Estimated by a model fitted to DFT

ML-estimated HSE06 run on alpha-Al₂O₃ [R3̄c], Li(Al)-Zr(Al) pair finished: binding energy Eb ((Li(Al)–Zr(Al))[−1] formed from Li(Al)[−2] + Zr(Al)[+1], > 0 is attractive) = 1.32 eV
estimated HSE06 run on cubic ZnS, C(S)-Na(Zn) pair finished: binding energy Eb ((C(S)–Na(Zn))[+2] formed from C(S)[+2] + Na(Zn)[−1] + h⁺, > 0 is attractive) = 1.74 eV
surrogate HSE06 run on InP, Cl(P)-Mg(In) pair finished: binding energy Eb (neutral defects, > 0 is attractive) = 1.97 eV
estimated HSE06 run on Si [Fd-3m], Zr migration by the interstitial mechanism, diamond-cubic, charge 0 finished: migration barrier = 2.31 eV
surrogate HSE06 run on MgO, Clᵢ-Coᵢ pair (remark: shallow levels aren't counted) finished: charge-state transition level (0/−1) referenced to the VBM = 5.8 eV
ML-predicted HSE06 run on α-quartz SiO₂ [P3₂21], N(O)-Sr(Si) pair (remark: shallow levels aren't counted) finished: charge-state transition level (−2/−3) referenced to the VBM = 5.77 eV
surrogate HSE06 run on monoclinic HfO₂ [P2₁/c], Na(Hf)-Ta(Hf) pair finished: binding energy Eb ((Na(Hf)–Ta(Hf))[0] formed from Na(Hf)[−1] + Ta(Hf)[+1], > 0 is attractive) = 0.4 eV
ML-predicted HSE06 run on Ge, N(Ge)-Cuᵢ pair finished: binding energy Eb (Fermi energy at the conduction band edge, > 0 is attractive) = 1.11 eV
ML-predicted HSE06 run on cubic In₂O₃, Li(In)-Crᵢ pair (remark: shallow levels aren't counted) finished: charge-state transition level (+1/0) referenced to the VBM = 2.24 eV
ML-predicted HSE06 run on rutile TiO₂, Lu(Ti)-Nb(Ti) pair (remark: shallow levels aren't counted) finished: charge-state transition level (0/−1) under the CBM = 0.22 eV
surrogate HSE06 run on molybdenite (MoS₂) [P6₃/mmc], C(S)-Cuᵢ pair finished: binding energy Eb ((C(S)–Cuᵢ)[0] formed from C(S)[−1] + Cuᵢ[+1], > 0 is attractive) = 1.28 eV
ML-predicted r2SCAN run on GaSb, migration of the Mo(Ga)–V(Ga) pair, q = -2 finished: migration barrier = 1.9 eV
ML-HSE06 run on GaAs, B(Ga)-Ta(Ga) pair (remark: shallow levels aren't counted) finished: charge-state transition level (+1/0) under the CBM = 0.45 eV
surrogate HSE06 run on cubic Sc₂O₃ [Ia3̄], Crᵢ-Fᵢ pair (remark: shallow levels aren't counted) finished: charge-state transition level (−1/−2) referenced to the VBM = 5.6 eV
ML-HSE06 run on BN [F-43m], F on N's site next to Ge on B's site finished: binding energy Eb (neutral defects, > 0 is attractive) = 3.44 eV
ML-r2SCAN run on monoclinic ZrO₂, Ge interstitial migration, q = -2 finished: migration barrier = 1.9 eV